# Values estimated by a neural network for known or invented materials (not simulated directly)

crystal & symmetry & system & theory & remark & result \\
\hline
ZnCdGe$_2$P$_4$ & I$\bar{4}$, tetragonal & - & ML-DD-r2SCANH with spin-orbit coupling & - & estimated band gap 1.8 eV \\
Sb$_2$SiO$_5$ & P2$_1$, monoclinic & - & ML-r2SCAN+rVV10 & - & estimated band gap 3.6 eV \\
Mn9In3Fe27Pt & P2/m & (001) surface & ML-RPBE & - & adsorption energy of H by RPBE -0.2 eV \\
film of PtW on a-HfO$_2$ & - & - & ML-r²SCAN & a learned potential made the glass & unrelaxed work of separation 2.4 J/m² \\
B(01$\bar{1}$2)/HfO$_2$(010) (Pbca) heterojunction & - & - & ML-r2SCAN+rVV10 with HSE06 band edges & - & valence offset (film less substrate) 4.3 eV \\
PdSr$_2$Sn$_4$ & C2/m, monoclinic & - & ML-r²SCAN & - & bulk modulus 47 GPa \\
amorphous Hf40Zr30Ti18Ta12 oxide & - & - & ML-r2SCAN+rVV10 & a learned potential made the glass & density 7.2 g/cm³ \\
FeNi$_3$ on top of AlGaSb$_2$(001) & - & - & ML-r²SCAN & - & interface energy 1.1 J/m² \\